Estimated by a model fitted to DFT

We ran ML-estimated HSE06 on a complex of substitutional P on the O sublattice and substitutional Re on the Al sublattice in alpha-Al2O3 (remark: shallow levels aren't counted) and found that its -1/-2 charge-state transition energy above the VBM is 7.11 eV.
When Te at an O site paired with an extra, interstitial N atom in α-quartz GeO2 is calculated with ML-predicted HSE06 (remark: shallow levels aren't counted), the ε(+3/+2) referenced to the valence band edge is 0.76 eV.
When one Ni atom in an interstitial position in the first coordination shell of a single Ga vacancy in wurtzite GaN [P63mc] is calculated with estimated HSE06 (remark: shallow levels aren't counted), the position of the -1/-2 level above the VBM is 2.66 eV.
When interstitial vanadium next to substitutional hafnium on the indium site in cubic indium(III) phosphide [F-43m, no. 216] is calculated with ML-estimated HSE06 (remark: shallow levels aren't counted), the (+2/+1) defect level above the top of the valence band is 0.9 eV.
When the first-neighbour pair formed by an interstitial H atom and the Be-on-Sn substitution in rutile SnO2 [P42/mnm] is calculated with ML-estimated HSE06 (remark: shallow levels aren't counted), the +2/+1 ionization level above the VBM is 0.03 eV.
We ran ML-predicted HSE06 on Ca occupying one Si site next to an interstitial Cl atom in diamond cubic Si (remark: shallow levels aren't counted) and found that its +1/0 thermodynamic level (from VBM) is 0.53 eV.
We ran ML-HSE06 on titanium in place of one zinc atom paired with an extra, interstitial nitrogen atom in zinc-blende ZnS [F-43m] (remark: shallow levels aren't counted) and found that its (+2/+1) level measured from the valence band maximum is 0.28 eV.
When a Cr atom at an interstitial site beside a S atom occupying an O site in bixbyite In2O3 [Ia-3] is calculated with ML-estimated HSE06 (remark: shallow levels aren't counted), the position of the +2/+1 level above the VBM is 2.1 eV.
When a nearest-neighbor pair of a N interstitial and a Zn_Si substitution in zinc-blende SiGe (an ordered alloy) is calculated with ML-estimated HSE06 (remark: shallow levels aren't counted), the 0/-1 ionization level above the VBM is 0.13 eV.
We ran surrogate HSE06 on the 1NN complex of the Hf-on-Si substitution with substitutional S on the O site in α-quartz SiO2 (remark: shallow levels aren't counted) and found that its 0/-2 thermodynamic level (from VBM) is 7.26 eV.
When the Sc_Ti-Si_Ti pair in anatase TiO2 is calculated with ML-estimated HSE06 (remark: shallow levels aren't counted), the 0/-1 charge-state transition energy above the VBM is 0.97 eV.
We ran ML-estimated HSE06 on the C_Ga-Y_Ga complex in zinc-blende GaP (remark: shallow levels aren't counted) and found that its transition level for 0/-1 relative to the VBM is 1.63 eV.
When In at a Hf site next to Ta in place of one Zr atom in HfZrO4 [Pc] (an ordered alloy) is calculated with surrogate HSE06 (remark: shallow levels aren't counted), the ε(-2/-4) referenced to the valence band edge is 5.34 eV.
When substitutional silver on the hafnium sublattice paired with a barium atom occupying a hafnium site in monoclinic HfO2 is calculated with ML-estimated HSE06 (remark: shallow levels aren't counted), the -4/-5 ionization level above the VBM is 2.81 eV.
When a complex of Hf on the Y site and Sr substituting for Y in bixbyite Y2O3 is calculated with ML-predicted HSE06 (remark: shallow levels aren't counted), the location of ε(0/-1) above the valence band edge is 5.4 eV.
When Si replacing a B atom paired with a Ti atom occupying a B site in cubic BN is calculated with ML-HSE06 (remark: shallow levels aren't counted), the location of ε(+2/+1) above the valence band edge is 2.91 eV.
We ran ML-HSE06 on As on Si's site next to B on C's site in 3C-SiC (remark: shallow levels aren't counted) and found that its ε(+1/0) − E_V is 0.15 eV.
We ran estimated HSE06 on the Ba-on-C substitution as a nearest neighbour of a single C vacancy in diamond (C) (remark: shallow levels aren't counted) and found that its thermodynamic charge transition level (0/-1) from the valence band is 2.36 eV.
When a complex of B on the Al site and substitutional Nb on the Al sublattice in wurtzite AlN is calculated with estimated HSE06 (remark: shallow levels aren't counted), the (+2/+1) level measured from the valence band maximum is 3 eV.
When the first-neighbour pair formed by the C-on-Zn substitution and an interstitial Mn atom in zinc-blende ZnTe is calculated with surrogate HSE06 (remark: shallow levels aren't counted), the transition level above valence band (+1/0) is 1.31 eV.
When the Te_Ge-C_i pair in diamond-cubic Ge is calculated with ML-predicted HSE06 (remark: shallow levels aren't counted), the thermodynamic charge transition level (+2/+1) from the valence band is 0.2 eV.
When Al at a Si site paired with substitutional O on the N sublattice in β-Si3N4 [P63/m] is calculated with surrogate HSE06 (remark: shallow levels aren't counted), the 0/-2 ionization level above the VBM is 4.79 eV.
When substitutional N on the O sublattice beside Ge on the La site in hexagonal La2O3 is calculated with surrogate HSE06 (remark: shallow levels aren't counted), the transition level above valence band (+5/+4) is 1.52 eV.
When the Te_F substitutional defect with a single Na atom replacing Ca as its nearest neighbour in fluorite CaF2 is calculated with ML-HSE06 (remark: shallow levels aren't counted), the +4/+3 ionization level above the VBM is 1.38 eV.
We ran ML-estimated HSE06 on the Mn_i defect next to the F-on-O substitution in wurtzite ZnO (remark: shallow levels aren't counted) and found that its transition level above valence band (+3/+2) is 1.06 eV.
We ran surrogate HSE06 on carbon in place of one gallium atom next to germanium at a gallium site in monoclinic Ga2O3 (remark: shallow levels aren't counted) and found that its +2/0 charge-state transition energy above the VBM is 3.93 eV.
When the Se_O substitutional defect with one Cl atom in place of a host O atom as its nearest neighbour in monoclinic ZrO2 is calculated with estimated HSE06 (remark: shallow levels aren't counted), the transition level for +5/+3 relative to the VBM is 0.8 eV.
When C on O's site next to interstitial Ni in MgO [Fm-3m] is calculated with ML-predicted HSE06 (remark: shallow levels aren't counted), the transition level above valence band (0/-1) is 4.29 eV.
We ran estimated HSE06 on the Ga_i defect adjacent to the Fe-on-In substitution in InGaZnO4 [P2/m] (an ordered alloy) (remark: shallow levels aren't counted) and found that its transition level for +3/+2 relative to the VBM is 1.1 eV.
We ran estimated HSE06 on the Si_As-Ti_Ga pair in zinc-blende GaAs (remark: shallow levels aren't counted) and found that its transition level above valence band (0/-1) is 1.15 eV.